Task: estimate the ML-r²SCAN+rVV10 result for Mo(111)/antimonene monolayer.
Answer: unrelaxed W_sep 4.1 J/m2

Q: What does ML-r²SCAN+rVV10 give for Ni(111)/BiOBr monolayer?
A: The unrelaxed W_sep is 0.5 J/m2.